Surrogate-model predictions

compound, symmetry, system, functional, result
baddeleyite-type HfO2, -, Mo_{Hf}–Lu_{Hf} pair, ML-estimated HSE, Eb for Lu_{Hf}^-1 + Mo_{Hf}^+1 → (Lu_{Hf}-Mo_{Hf})^0 (energy released on pairing) 0.3 eV
Si, -, Sn_{Si}–Pd_{Si} pair, ML-estimated HSE, Eb for neutral pair from neutral constituents (energy released on pairing) 0.24 eV
cubic In2O3, -, Sn_{In}–Be_{In} pair, estimated HSE, Eb for Be_{In}^0 + Sn_{In}^+1 → (Be_{In}-Sn_{In})^+1 (energy released on pairing) 0.15 eV
GaN, -, Zn_{Ga}–Y_{Ga} pair, ML-estimated HSE, Eb for Y_{Ga}^0 + Zn_{Ga}^-1 → (Y_{Ga}-Zn_{Ga})^-1 (energy released on pairing) 0.05 eV
α-quartz SiO2, "P3221, #154", Re_{Si}–Cu_{Si} pair, ML-estimated HSE, Eb for Cu_{Si}^-2 + Re_{Si}^0 → (Cu_{Si}-Re_{Si})^-2 (energy released on pairing) 2.48 eV
ordered Hf0.5Zr0.5O2, "Pc, #7", "Ta_{Hf}–C_{Zr} pair, ordered alloy", ML-HSE, Eb for C_{Zr}^-2 + Ta_{Hf}^-1 → (C_{Zr}-Ta_{Hf})^-3 (energy released on pairing) 1.17 eV
beta-Ga2O3, C2/m, As on O's site next to F on O's site, ML-estimated HSE, Eb for Fermi level at the host's own trapped hole's level (energy released on pairing) -1.21 eV